Surrogate-model predictions

Task: estimate the ML-HSE06 result for carbon at a sulfur site paired with interstitial oxygen in zinc-blende ZnS.
Answer: binding energy (positive if they attract) (between neutral defects) 1.52 eV

Task: estimate the ML-predicted HSE06 result for La on the Ga sublattice immediately neighbouring the F-on-O substitution in β-Ga2O3 [C2/m].
Answer: energy released by the reaction F_O(+1) + La_Ga(0) → F_O–La_Ga(+1) 0.25 eV

Task: estimate the ML-HSE06 result for a nearest-neighbor pair of a La_Ga substitution and copper substituting for gallium in wurtzite GaN.
Answer: pair binding energy at total charge -2 0.22 eV

Task: estimate the ML-HSE06 result for the B_C-N_i pair in 4H-SiC [P63mc].
Answer: binding energy in the neutral charge state 2.21 eV

Q: What does ML-predicted HSE06 give for the La_In substitutional defect and Na on the In sublattice on neighbouring sites in bixbyite In2O3 [Ia-3]?
A: The energy gain upon La_In(0) + Na_In(-1) → La_In–Na_In(-1) is 0.48 eV.

Task: estimate the ML-predicted DFT-HSE06 result for a complex of interstitial Cu and interstitial vanadium in bromellite (beryllium oxide).
Answer: Eb for (Cu_i–vanadium_i)^4+ formed from Cu_i^2+ + vanadium_i^2+ (positive if bound) -1.63 eV

Q: What does ML-predicted HSE06 give for Al on Zr's site next to Nb on Si's site in zircon, ZrSiO4?
A: The binding energy associated with Al_Zr(-1) + Nb_Si(0) → Al_Zr–Nb_Si(-1) is 0.47 eV.

Q: What does ML-predicted HSE06 give for the Al_Sc-Hf_Sc complex in bixbyite Sc2O3?
A: The binding energy (positive if they attract) (Fermi level at mid-gap) is 0.12 eV.

Q: What does ML-estimated HSE06 give for interstitial Be next to interstitial H in C-type Y2O3?
A: The binding energy when E_F lies at mid-gap is -0.14 eV.

Task: estimate the ML-predicted HSE06 result for the O_i defect in the first coordination shell of Ge on the Mo sublattice in 2H-MoS2.
Answer: binding energy (positive if they attract) (between neutral defects) 0.22 eV

Q: What does ML-predicted HSE06 give for Sr on Ce's site next to Ta on Ce's site in cubic CeO2?
A: The binding energy evaluated at mid-gap is 0.62 eV.

Q: What does ML-predicted HSE06 give for Lu on Hf's site next to Lu on Hf's site in polar orthorhombic HfO2 [Pca21]?
A: The reaction energy gain for Lu_Hf(-1) + Lu_Hf(-1) → Lu_Hf–Lu_Hf(-2) is -0.15 eV.

Q: What does surrogate HSE06 give for F on O's site next to interstitial Na in alpha-quartz SiO2 [P3221]?
A: The binding energy (Fermi level at the valence band's top) is -1.07 eV.

Task: estimate the surrogate HSE06 result for a Cu atom at an interstitial site next to a Fe interstitial in zinc-blende SiGe (an ordered alloy).
Answer: fixed-charge binding energy (q = -1) 0.47 eV

Q: What does estimated HSE06 give for a complex of bismuth on the carbon site and phosphorus replacing a carbon atom in diamond?
A: The Fermi-level-dependent binding energy at the conduction band's bottom is 0.69 eV.

Q: What does ML-predicted HSE06 give for a complex of substitutional Ag on the Si site and Ti at a site normally held by Si at nearest-neighbour separation in β-Si3N4?
A: The binding energy evaluated at the valence band's top is 0.31 eV.